Calculated results with some random noise added

Crystal  Space group  System  Theory  Remark  Result
monoclinic HfO2  P21/c  In_Hf-La_Hf complex  approximate HSE06  the host may rearrange around In_Hf–La_Hf(+2); the host may rearrange around In_Hf(+1); the host may rearrange around La_Hf(+1)  complex binding energy, In_Hf(+1) + La_Hf(+1) → In_Hf–La_Hf(+2) 0.86 eV
α-quartz SiO2  P3221  1NN complex of a vacancy left by a missing Si atom with C substituting for Si  approximate HSE06  C_Si–v_Si(0) may not be converged; the host may rearrange around C_Si–v_Si(-1); C_Si–v_Si can rearrange into a lower defect  transition level above valence band (0/-1) 3.79 eV
Hf0.5Zr0.5O2 in hafnia's polar orthorhombic form, with Hf and Zr in alternate (001) planes  -  C_O-Mg_Hf pair  approximate HSE06  the host may rearrange around Mg_Hf(0)  neutral binding energy 5.45 eV
silicon  -  Au on the Si site paired with Sn substituting for Si  approximate HSE06  -  binding energy for E_F pinned at the conduction band's bottom -0.01 eV
wurtzite GaN  -  Fe replacing a Ga atom beside Be at a Ga site  approximate HSE06  -  binding energy (positive if they attract) (between neutral defects) 0.18 eV
bixbyite Sc2O3  -  Hf interstitial in the +2 charge state, unpaired electrons: 2  approximate r2SCAN  -  diffusion barrier (in all three dimensions) 2.55 eV
sapphire (Al2O3)  -  C_Al-Y_Al pair  approximate HSE06  -  0/-1 ionization level above the VBM 4.76 eV
AlN  P63mc  interstitial silicon diffusion, wurtzite, charge 0  approximate HSE06  -  hopping barrier for long-range diffusion (within the (0 0 1) plane) 0.33 eV
zinc-blende SiC  -  B on Si's site next to interstitial H  approximate HSE06  -  E_B (neutral) 4.26 eV
monoclinic ZrO2  P21/c  complex of one C atom in place of a host O atom and the Hf-on-Zr substitution at nearest-neighbour separation  approximate HSE06  -  charge transition level (+1/-2) below the conduction band minimum 2.52 eV
cubic Y2O3  -  extra, interstitial oxygen atom  approximate HSE06  -  transition level above valence band (0/-2) 2.35 eV
BN  F-43m  Be_B-V_N complex  approximate HSE06  -  distance of the +1/0 level below the conduction band 4.25 eV
β-Si3N4  -  B on Si's site next to C on N's site  approximate HSE06  -  binding energy (positive if they attract) (between neutral defects) 1.06 eV